Estimates for ideal, clean interfaces

Q: What does ML-r2SCAN+rVV10 give for HfMo$_{2}$(110) (Fd-3m) with a Pt$_{5}$Se$_{4}$(001) (P2$_{1}$/c) overlayer?
A: The work of separation is 3.35 J/m2.

Q: What does ML-r2SCAN+rVV10 give for SrF$_{2}$(111) (Fm-3m) with a Pd$_{4}$S(110) (P-42$_{1}$c) overlayer (remark: this method failed a lab check: work of separation)?
A: The work of separation is 0.63 J/m2.

Task: estimate the ML-r2SCAN+rVV10 result for Re(10-11) (P6$_{3}$/mmc) with a Zr$_{3}$Al$_{3}$C$_{5}$(0001) (P6$_{3}$/mmc) overlayer.
Answer: work of separation 3.61 J/m2

Q: What does ML-r2SCAN+rVV10 give for NbAu$_{2}$(10-11) (P6/mmm) with a WN(0001) (P-6m2) overlayer?
A: The work of separation is 4.68 J/m2.

Q: What does ML-r2SCAN+rVV10 give for Ni$_{2}$In$_{3}$(10-10) (P-3m1) with a CuTe(001) (Pmmn) overlayer?
A: The work of separation is 0.89 J/m2.

Q: What does ML-r2SCAN+rVV10 give for ScAl$_{3}$(110) (Pm-3m) with a Ru(0001) (P6$_{3}$/mmc) overlayer?
A: The work of separation is 3.81 J/m2.

Task: estimate the ML-r2SCAN+rVV10 result for GdInO$_{3}$(10-10) (P6$_{3}$cm) with a NbO(100) (Pm-3m) overlayer (remark: this method failed a lab check: work of separation).
Answer: work of separation 2.47 J/m2

Task: estimate the ML-r2SCAN+rVV10 result for GdNbO$_{4}$(110) (C2/c) with a ZrO$_{2}$(100) (Pca2$_{1}$) overlayer.
Answer: work of separation 1.28 J/m2

Q: What does ML-r2SCAN+rVV10 give for TiRu(111) (Pm-3m) with a Co$_{2}$Si(101) (Pnma) overlayer?
A: The work of separation is 4.7 J/m2.

Q: What does ML-r2SCAN+rVV10 give for Nb(110) on WSi$_{2}$(101) (remark: this method has passed no lab check, and failed one on pairs that react)?
A: The work of separation is 4.19 J/m2.

Q: What does ML-r2SCAN+rVV10 give for CaO(100) (Fm-3m) with a BiO$_{2}$(100) (C2/c) overlayer?
A: The work of separation is 0.54 J/m2.

Q: What does ML-r2SCAN+rVV10 give for TaRu(101) (P4/mmm) with a TiTe$_{2}$(0001) (P-3m1) overlayer?
A: The work of separation is 1.61 J/m2.

Q: What does ML-r2SCAN+rVV10 give for AuZn(111) (Pm-3m) with a FeCo(110) (Pm-3m) overlayer?
A: The work of separation is 2.99 J/m2.

Q: What does ML-r2SCAN+rVV10 give for Pm-3m TiRe(110) on C2/c SnNb2O6(100) (remark: this method failed a lab check: work of separation)?
A: The work of separation is 1.47 J/m2.

Task: estimate the ML-r2SCAN+rVV10 result for Co$_{2}$FeAl(110) (Fm-3m) with a CaAg(010) (Cmcm) overlayer.
Answer: work of separation 2.23 J/m2

Q: What does ML-r2SCAN+rVV10 give for VN(100) (Fm-3m) with a CaTi$_{2}$O$_{4}$(010) (Cmcm) overlayer?
A: The work of separation is 2.19 J/m2.

Q: What does ML-r2SCAN+rVV10 give for Ba$_{4}$As$_{2}$O(001) (I4/mmm) with a NdHg(110) (Pm-3m) overlayer (remark: this method failed a lab check: work of separation)?
A: The work of separation is 0.87 J/m2.

Task: estimate the ML-r2SCAN+rVV10 result for ThS$_{2}$(011) (Pnma) with a TbHg(100) (Pm-3m) overlayer (remark: this method failed a lab check: work of separation).
Answer: work of separation 2.14 J/m2

Q: What does ML-r2SCAN+rVV10 give for Si$_{3}$N$_{4}$(0001) (P6$_{3}$/m) with a Ti$_{2}$AlN(0001) (P6$_{3}$/mmc) overlayer (remark: this method failed a lab check: work of separation)?
A: The work of separation is 4.4 J/m2.

Task: estimate the ML-r2SCAN+rVV10 result for P-3m1 PtSe2(0001) on P63/mmc Zr(0001).
Answer: work of separation 2.39 J/m2

Q: What does ML-r2SCAN+rVV10 give for Tm$_{2}$O$_{2}$S(0001) (P-3m1) with a LaPt$_{2}$(111) (Fd-3m) overlayer (remark: this method failed a lab check: work of separation)?
A: The work of separation is 1.67 J/m2.

Q: What does ML-r2SCAN+rVV10 give for LaNi$_{2}$(110) (Fd-3m) with a LiPb(10-11) (R-3m) overlayer?
A: The work of separation is 1.82 J/m2.

Task: estimate the ML-r2SCAN+rVV10 result for Ag$_{2}$BaS$_{2}$(10-11) (P-3m1) with a W(110) (Im-3m) overlayer (remark: this method failed a lab check: work of separation).
Answer: work of separation 1.68 J/m2

Task: estimate the ML-r2SCAN+rVV10 result for Ti$_{5}$Al$_{2}$C$_{3}$(0001) (R-3m) with a FeCo(110) (Pm-3m) overlayer.
Answer: work of separation 4.94 J/m2

Task: estimate the ML-r2SCAN+rVV10 result for AgAlS$_{2}$(101) (I-42d) with a CuS$_{2}$(100) (Pa-3) overlayer (remark: this method failed a lab check: work of separation).
Answer: work of separation 0.42 J/m2

Q: What does ML-r2SCAN+rVV10 give for NiF$_{2}$(110) (P4$_{2}$/mnm) with a BaMg$_{2}$P$_{2}$(0001) (P-3m1) overlayer?
A: The work of separation is 0.8 J/m2.

Task: estimate the ML-r2SCAN+rVV10 result for Pd$_{13}$Te$_{3}$(111) (Fd-3m) with a Ni(111) (Fm-3m) overlayer.
Answer: work of separation 3.04 J/m2

Task: estimate the ML-r2SCAN+rVV10 result for Pnnm CuSe2(101) on Pbcn FeAl3Si2(001).
Answer: work of separation 2.49 J/m2

Task: estimate the ML-r2SCAN+rVV10 result for Nb$_{3}$B$_{4}$(001) (Immm) with a Ti$_{9}$Se$_{2}$(100) (Pbam) overlayer.
Answer: work of separation 4.48 J/m2

Q: What does ML-r2SCAN+rVV10 give for ZrH$_{2}$(112) (I4/mmm) with a Nb(110) (Im-3m) overlayer?
A: The work of separation is 2.73 J/m2.

Task: estimate the ML-r2SCAN+rVV10 result for BiAlO$_{3}$(11-20) (R3c) with a SiGe(110) (F-43m) overlayer.
Answer: work of separation 2.35 J/m2

Task: estimate the ML-r2SCAN+rVV10 result for Cu$_{3}$Al(100) (Pmmn) with a TiAl(101) (P4/mmm) overlayer.
Answer: work of separation 3.25 J/m2